{"compound": "Tl(0001) on MgO(001) (rock salt structure)", "method": "ML-r2SCAN+rVV10", "remark": "this method failed a lab check", "interface separation energy [J/m^2]": 0.45}
{"compound": "Li3GaO3", "space_group": "R-3", "method": "ML-r2SCAN+rVV10", "predicted Eg [eV]": 4.85}
{"compound": "film of Pt3Si(10-1) [C2/m] on MgBe2N2(10-11) [P-3m1]", "method": "ML-r2SCAN+rVV10 with HSE06 band edges", "remark": "this method failed a lab check", "n-type barrier height [eV]": 3.95}
{"compound": "non-crystalline HfPOx (Hf:P = 75:25)", "method": "ML-r2SCAN+rVV10", "remark": "a learned potential made the glass", "formation energy E_f [eV atom⁻¹]": -3.39}
{"compound": "TaRuP", "space_group": "F-43m", "method": "ML-r2SCAN", "predicted Eg [eV]": 0.68}
{"compound": "Au3Pt on amorphous HfO2 with 2 O/nm² between them", "method": "ML-r2SCAN", "remark": "a learned potential made the glass; this method failed a lab check", "effective work function (EWF) [eV]": 5.80}
{"compound": "Sr3O(OH)2Br2", "space_group": "C2/m", "system": "(100) surface, from the bulk band edges", "method": "ML-HSE06", "ionization potential [eV]": 6.75}
{"compound": "YBO3", "space_group": "P63cm", "method": "ML-DD-r2SCANH with spin-orbit coupling", "predicted Eg [eV]": 7.94}